Diffusion of interstitial Sr in strontium tungsten oxide (I41/a, #88) (ion charge: 2, path: the easiest) was studied in ML-r²SCAN on a learned potential's paths, where its activation barrier for hopping equals 0.39 eV.